Estimated by a model fitted to DFT

| Compound | Method | Remark | Work of separation [J/m²] |
|---|---|---|---|
| Hf3AlN(021) deposited on Sr2Nb5O9(001) | estimated r2SCAN+rVV10 | - | 2.2 |
| Cu3Au(111)/Ga2O3(0001) (corundum structure) stack | estimated r2SCAN+rVV10 | this method failed a lab check: a work of adhesion's change between two substrates | 1.4 |
| PdAs2(100) deposited on FeNi(101) | estimated r2SCAN+rVV10 | - | 2.6 |
| ZrN(100) deposited on V3Ge(110) | estimated r2SCAN+rVV10 | - | 3.9 |
| Fm-3m Ir(110) on Cmc21 ZrGeTe4(010) | estimated r2SCAN+rVV10 | this method failed a lab check: work of separation | 2.3 |
| TiB(001) deposited on MgB2(10-10) | estimated r2SCAN+rVV10 | - | 5.9 |
| VIr3(111) deposited on LaNi2(111) | estimated r2SCAN+rVV10 | - | 3.6 |
| ErSb(100) deposited on Nb3Au(100) | estimated r2SCAN+rVV10 | - | 2.2 |
| CoSi(111) deposited on YH2(111) | estimated r2SCAN+rVV10 | - | 3.3 |
| ThSe(100) deposited on CaAgAs(10-10) | estimated r2SCAN+rVV10 | this method failed a lab check: work of separation | 1.4 |
| B6P(10-11) deposited on tetragonal GeO2(100) | estimated r2SCAN+rVV10 | - | 2.9 |
| GaAs(110) deposited on BiNbO4(010) | estimated r2SCAN+rVV10 | - | 0.4 |
| IrGe(001) deposited on Ti5Al2C3(0001) | estimated r2SCAN+rVV10 | - | 4.3 |
| Ba3SnO(110) deposited on Fe4N(100) | estimated r2SCAN+rVV10 | - | 1.4 |
| Sr2ZnN2(001) deposited on SrBi2Ta2O9(100) | estimated r2SCAN+rVV10 | - | 1.5 |
| MgAl2O4(110) deposited on SnTe(110) | estimated r2SCAN+rVV10 | - | 0.6 |
| tetragonal MoO2(101) deposited on HfIr3(111) | estimated r2SCAN+rVV10 | - | 3.3 |
| ZrTe2(0001) deposited on PrHg(111) | estimated r2SCAN+rVV10 | - | 1.4 |
| Ni3Se2(01-12) deposited on RbErO2(0001) | estimated r2SCAN+rVV10 | this method failed a lab check: work of separation | 0.5 |
| Fm-3m Cu(111) on Pm-3m Ni3Si(100) | estimated r2SCAN+rVV10 | - | 4.1 |
| Cd(0001)/SrMoO3(110) (cubic perovskite structure) stack | estimated r2SCAN+rVV10 | this method has passed no lab check, and failed one on pairs that react | 0.8 |
| SrNbO3(010) deposited on ZnAs2(100) | estimated r2SCAN+rVV10 | this method failed a lab check: work of separation | 1.1 |
| HfRu(100) deposited on NaTlO2(10-14) | estimated r2SCAN+rVV10 | this method failed a lab check: work of separation | 4.8 |
| Zr5Al3C(10-10) deposited on KH(110) | estimated r2SCAN+rVV10 | this method failed a lab check: work of separation | 1 |
| InTe(111) deposited on Si(110) | estimated r2SCAN+rVV10 | this method failed a lab check: work of separation | 1.5 |
| Bi(01-15) deposited on CaSnF6(11-20) | estimated r2SCAN+rVV10 | this method failed a lab check: work of separation | 0.3 |
| P21/m ZrS3(001) on Pnma ScAlO3(001) | estimated r2SCAN+rVV10 | - | 0.4 |
| P63/mmc Hf(0001) on I4/mcm TiSb2(110) | estimated r2SCAN+rVV10 | - | 3.4 |
| YPt2(110) deposited on Bi2S3(100) | estimated r2SCAN+rVV10 | this method failed a lab check: work of separation | 1.5 |
| ThNi2(0001) deposited on PbF2(111) | estimated r2SCAN+rVV10 | this method failed a lab check: work of separation | 1.3 |
| NbIr(100) deposited on GaAs(111)B | estimated r2SCAN+rVV10 | this method failed a lab check: work of separation | 3.2 |
| Pt(001)/GaN(11−20) (wurtzite structure) stack | estimated r2SCAN+rVV10 | this method failed its lab check | 2.6 |